A fitted model's guesses for known or invented materials.

[ML-vdW-DF-cx] TaCr2Co2Te9 (R-3, #148): predicted VBM–CBM gap = 0.00 eV
[ML-r2SCAN+rVV10] NbN(100) (Fm-3m)/La2O2Te(103) (I4/mmm) (remark: this method failed a lab check): ideal work of separation = 1.12 J/m^2
[ML-DFT (r2SCAN)] PdBe3 (R-3m, #166), (0001) face: E_ads of OH (r2SCAN) = -1.84 eV
[ML-HSE06 + spin-orbit coupling] GaAs0.3125P0.6875–Al0.25Ga0.75As heterointerface on a (110) Ge substrate (remark: this method failed a lab check): valence-band offset (first layer minus the second layer) = -0.08 eV
[ML-DFT (r2SCAN)] La3Ir on amorphous HfO2 (remark: a learned potential made the glass; this method failed a lab check): effective gate work function φ_m,eff = 3.28 eV
[ML-DFT (r2SCAN)] crystalline Ti3AlAg4/a-HfO2, interfacial oxygen 4.5 nm⁻² (remark: a learned potential made the glass): work of separation with slabs frozen at the interface geometry = 3.45 J/m^2
[ML-DFT (r2SCAN)] MgSc10GaPd6Au6 (R-3m, #166): unscreened plasma frequency = 3.85 eV
[ML-DFT (r2SCAN)] Cu2Sn (P-62m, #189), (10-11) face: surface energy γ = 0.73 J/m^2
[ML-DFT (r2SCAN)] KRbPbGe (I41/a): predicted VBM–CBM gap = 0.88 eV
[ML-r2SCAN+rVV10] Ti2AlN(0001) (P6_3/mmc)/CuAlS2(110) (I-42d) (remark: this method failed a lab check): ideal work of separation = 2.78 J/m^2
[ML-r2SCAN+rVV10] BaTe(100) (Fm-3m)/ZnSiAs2(100) (I-42d) (remark: this method failed a lab check): ideal work of separation = 0.40 J/m^2
[an ML model of a dielectric-dependent hybrid + spin-orbit coupling] β-Al1.5In0.5O3/β-Al1.25In0.25Ga0.5O3 on β-In0.25Ga1.75O3(001) (remark: this method failed a lab check): valence-band offset (first layer minus the second layer) = -0.08 eV